Machine-learning estimates, not calculations

orthorhombic Ir2Si(001) on a γ′-Cu3Al(021) substrate by ML-estimated r2SCAN+rVV10 → work per unit area to separate the interface into two free surfaces 4 J m⁻²
tetragonal xenon difluoride (101) on a cubic strontium oxide (100) substrate by ML-estimated r2SCAN+rVV10 → work per unit area to separate the interface into two free surfaces 0.5 J m⁻²
bcc niobium(110) on a β-W(100) substrate by ML-estimated r2SCAN+rVV10 → work per unit area to separate the interface into two free surfaces 5.4 J m⁻²
trigonal silver subfluoride (10-10) on a cubic SiGe(110) substrate by ML-estimated r2SCAN+rVV10 (remark: this method failed a lab check: work of separation) → work per unit area to separate the interface into two free surfaces 2.2 J m⁻²
tetragonal Mo3B2(201) on a tetragonal ditantalum boride (001) substrate by ML-estimated r2SCAN+rVV10 → work per unit area to separate the interface into two free surfaces 5.2 J m⁻²
R3m MoS2(0001) on R-3m RbLuO2(10-14) by ML-estimated r2SCAN+rVV10 → work per unit area to separate the interface into two free surfaces 0.5 J m⁻²
Immm V3B4(112) on I41/a BaWO4(101) by ML-estimated r2SCAN+rVV10 (remark: this method failed a lab check: work of separation) → work per unit area to separate the interface into two free surfaces 0.7 J m⁻²
cubic Laves phase PrPt2(110) on a C15 MgCu2(110) substrate by ML-estimated r2SCAN+rVV10 → work per unit area to separate the interface into two free surfaces 3.1 J m⁻²
niobium carbide (110) (rock salt structure) covered by aluminum(111) by ML-estimated r2SCAN+rVV10 (remark: this method has passed no lab check, and failed one on pairs that react) → reversible work per unit area to separate the interface into two free surfaces 3.4 J m⁻²
C15 NdMg2(111) on a tetragonal rubidium tetrafluoroaluminate (100) substrate by ML-estimated r2SCAN+rVV10 (remark: this method failed a lab check: work of separation) → work per unit area to separate the interface into two free surfaces 0.9 J m⁻²
cubic lanthanum monoselenide (100) on an orthorhombic V2B3(010) substrate by ML-estimated r2SCAN+rVV10 → work per unit area to separate the interface into two free surfaces 2 J m⁻²
fcc aluminum(100) on a rhombohedral Sr3P2O8(0001) substrate by ML-estimated r2SCAN+rVV10 (remark: this method failed a lab check: work of separation) → work per unit area to separate the interface into two free surfaces 0.3 J m⁻²